Machine-learning estimates, not calculations

Crystal; Theory; Remark; Work of separation [J/m²]
hexagonal Ru(101̄0) on a trigonal La₂O₃(011̄1) substrate; ML-r2SCAN+rVV10; this method failed a lab check: work of separation; 1.61
α-ThSiO₄(110) on a hexagonal GaN(101̄0) substrate; ML-r2SCAN+rVV10; -; 1.14
orthorhombic LaRh(010) on a rhombohedral B₁₃C₂(0001) substrate; ML-r2SCAN+rVV10; -; 3.06
cubic Ir(100) on a tetragonal BaO₂(110) substrate; ML-r2SCAN+rVV10; this method failed a lab check: work of separation; 1.19